Estimates from a network trained on simulations for materials that may not exist (not first-principles results)

With ML-r²SCAN+rVV10, we obtain for non-crystalline B$_{0.83}$Si$_{0.17}$O$_{0.68}$N$_{0.6}$ (remark: a learned potential made the glass) a formation energy per atom (E$_{form}$) of -1.75 eV/atom.

Calculations on MgAtI (P3m1) with ML-r²SCAN+rVV10 yield an effective mass of electrons of 0.33 m₀.

Calculations on a neutral V$_\text{Te}$ center in Cr$_{4}$TeB$_{6}$ (Cmmm) (Te-rich chemical potentials) with ML-r²SCAN yield a formation energy of 1.38 eV.

Calculations on the Ge(110)–V$_{3}$Sn interface with ML-r²SCAN yield an interfacial energy of 0.64 J/m2.

With ML-r²SCAN, we obtain for La$_{3}$Ni$_{2}$Sn$_{4}$ (C2/m) a bulk modulus B$_{0}$ of 71 GPa.

With an ML model of a dielectric-dependent hybrid with spin–orbit coupling, we obtain for the K$_{0.5}$Ag$_{0.5}$TaO$_{3}$/KNbO$_{3}$ interface (substrate: BaSn$_{0.75}$Ti$_{0.25}$O$_{3}$(001)) (remark: this method failed a lab check) a conduction-band offset (KNbO$_{3}$ minus K$_{0.5}$Ag$_{0.5}$TaO$_{3}$) of -0.71 eV.

Calculations on BaMn on top of amorphous Al$_{2}$O$_{3}$ with ML-r²SCAN (remark: a learned potential made the glass; this method failed a lab check) yield an effective metal work function of 3.28 eV.

Calculations on CaRuGa$_{6}$ (P4/mmm) with ML-r²SCAN yield a bulk modulus B$_{0}$ of 82 GPa.

With ML-r²SCAN+rVV10, we obtain for non-crystalline ZnO-SiO$_{2}$-SnO$_{2}$-WO$_{3}$ (molar ratio 56:20:13:11) (remark: a learned potential made the glass) a mass density (ρ) of 5.31 g/cc.

Calculations on KB$_{5}$C (P3$_{1}$) with ML-r²SCAN yield an ε(0) of 8.3.

Calculations on a neutral V$_\text{O}$ center in sodium orthotantalate (R$\bar{3}$) (O-rich chemical potentials) with ML-r²SCAN yield a formation energy of 6.21 eV.

Calculations on the interface between Pt(111) and YTaO$_{4}$(010) with ML-r²SCAN+rVV10 with HSE06 band edges yield an E$_{c}$ − E$_{F}$ at the interface of 1.93 eV.

With ML-r²SCAN, we obtain for Y$_{3}$PdRh$_{11}$ (R3m) a bare plasma frequency ω$_{pl}$ of 3.66 eV.

With an ML model of the study of adsorption in HSE06+D4 (starting from r²SCAN's structures), we obtain for the (201) surface of Ti3ZrC4 (Cmmm) an energy of adsorption of oxygen from D4-corrected HSE06 of -0.03 eV.

Calculations on BaCuScSeS$_{2}$ (Cmcm) with ML-r²SCAN (remark: without LO-TO splitting) yield a top zone-centre optical mode of 303 cm⁻¹.

Calculations on the InGaAs$_{2}$(110)–VPd$_{3}$ interface with ML-r²SCAN with HSE06 band edges (remark: this method failed a lab check) yield an E$_{c}$ − E$_{F}$ at the interface of -0.01 eV.

Calculations on SrPd$_{2}$SnAs (P4/nmm) with ML-r²SCAN yield a rigidity modulus of 27.6 GPa.

Calculations on amorphous Bi46Ga30Nb16Ta8 oxide with ML-r²SCAN+rVV10 (remark: a learned potential made the glass) yield a formation energy per atom (E$_{form}$) of -1.99 eV/atom.

With ML-r²SCAN+rVV10 with HSE06 band edges, we obtain for the interface between Cu(111) and LaScO$_{3}$(100) an E$_{c}$ − E$_{F}$ at the interface of 2.44 eV.

With ML-r²SCAN+rVV10 with HSE06 band edges, we obtain for P-6m2 MoP(10-11) on P63mc CdSe(0001)A, fit 2 (remark: this method failed a lab check) an E$_{c}$ − E$_{F}$ at the interface of 0.05 eV.

With ML-r²SCAN, we obtain for Sc$_{2}$CrBiC (P4/mmm) a bare plasma frequency ω$_{pl}$ of 2.79 eV.

With ML-r²SCAN, we obtain for non-crystalline Si$_{0.58}$Al$_{0.42}$O$_{1.39}$N$_{0.27}$ (remark: a learned potential made the glass) a low-frequency dielectric constant of 6.27.

Calculations on KTa0.25Nb0.75O3/BiLuO3 on BaTiO3(001) with an ML model of a dielectric-dependent hybrid with spin–orbit coupling (remark: this method failed a lab check) yield a conduction-band offset (BiLuO$_{3}$ minus KTa$_{0.25}$Nb$_{0.75}$O$_{3}$) of 1.60 eV.

With ML-r²SCAN, we obtain for the 4H-SiC(000$\bar{1}$)–Ni$_{2}$Ge interface an interfacial energy of 1.42 J/m2.

Calculations on the ZnCdSe (43.75% Zn)/AlGaSb (87.5% Al) interface (substrate: Zn$_{0.625}$Cd$_{0.375}$Se(001)) with ML-HSE06 with spin–orbit coupling (remark: this method failed a lab check) yield a valence-band offset (Zn$_{0.4375}$Cd$_{0.5625}$Se minus Al$_{0.875}$Ga$_{0.125}$Sb) of -1.49 eV.

With ML-r²SCAN+D3, we obtain for non-crystalline S$_{49}$Ge$_{39}$Si$_{12}$ (remark: a learned potential made the glass) a formation energy per atom (ΔE$_{f}$) of -0.26 eV/atom.

With ML-r²SCAN, we obtain for TiSnO$_{2}$F$_{4}$ (P$\bar{1}$) an ε$_{elec}$ from r2SCAN of 3.05.

With ML-r²SCAN, we obtain for the (11-3) surface of O2Re (C2/m) an E$_{vac}$ − E$_{F}$ of 5.19 eV.

With ML-HSE06 with spin–orbit coupling, we obtain for the GaAs/In$_{0.1875}$Al$_{0.3125}$Ga$_{0.5}$As interface (substrate: Zn$_{0.625}$Cd$_{0.375}$Se(001)) (remark: this method failed a lab check) a conduction-band offset (In$_{0.1875}$Al$_{0.3125}$Ga$_{0.5}$As minus GaAs) of 0.19 eV.

With ML-r²SCAN, we obtain for a single phosphorus impurity atom in fcc elemental gallium a ΔH$_{sol}$ (elemental solute reference) of 0.72 eV.

With ML-r²SCAN+U+rVV10, we obtain for CsAgMnCl$_{4}$ (Pmc2$_{1}$) an effective mass of electrons of 0.46 m₀.

Calculations on the trigonal La$_{2}$O$_{3}$(0001)/SrS$_{2}$(112) heterointerface with ML-r²SCAN+rVV10 with HSE06 band edges yield a valence-band offset (La$_{2}$O$_{3}$ minus SrS$_{2}$) of -2.15 eV.